# Predictions of a model fitted to DFT for real and hypothetical materials (not simulated directly)

We ran ML-r2SCAN meta-GGA on Mg2Pb3O8 in C2/c (at 300 K) and found that its percentage of lattice thermal conductivity from wave-like tunnelling is 8.1.
When CaMg5Ge3 in Cmcm (at 300 K) is calculated with ML-r2SCAN meta-GGA, the percentage of lattice thermal conductivity from wave-like tunnelling is 20.6.
We ran ML-r2SCAN+rVV10 on Cs8Na2V3Se4S8 in Imma (at 300 K) and found that its percentage of lattice thermal conductivity from wave-like tunnelling is 29.6.
When Be2GeSiAs4 in I-4, #82 (at 300 K) is calculated with ML-r2SCAN+rVV10, the percentage of lattice thermal conductivity from wave-like tunnelling is 0.1.